- Na<sub>6</sub>Ge<sub>2</sub>S<sub>7</sub> (C2/c, monoclinic): ML-r2SCAN + spin-orbit coupling spin splitting ΔE<sub>VB</sub> 0.00 meV
- IrAs<sub>3</sub> (iridium triarsenide) (Im-3, cubic): ML-DFT (r2SCAN) frequency of the highest polar LO mode 287 cm⁻¹
- Cu<sub>2</sub>InGaTe<sub>4</sub> (I-4, tetragonal): ML-r2SCAN+rVV10 and r2SCAN magnitude of d<sub>h</sub> 0.00 pC/N
- ZnTa<sub>2</sub>O<sub>6</sub> (zinc tantalate) (P4<sub>2</sub>/nmc, tetragonal): ML-DFT (r2SCAN) largest gap in the phonon spectrum 36 cm⁻¹
- Sc3MnFe2CoSn3 (P4/mmm): ML-DFT (r2SCAN) C11 151 GPa
- Hf<sub>4</sub>V<sub>3</sub>Cr<sub>3</sub>C<sub>8</sub> (Pmma, orthorhombic): ML-DFT (r2SCAN) v<sub>m</sub> 4.60 km/s
- ZrNb<sub>2</sub>Ag<sub>6</sub>Te<sub>8</sub>Se<sub>2</sub> (P-43m, cubic): ML-r2SCAN+rVV10 and r2SCAN maximum longitudinal piezoelectric voltage coefficient 91 mV m/N
- PbHg<sub>2</sub>F<sub>6</sub> (Cmce, orthorhombic): ML-DFT (r2SCAN) energy separation between the two highest valence bands 0.011 eV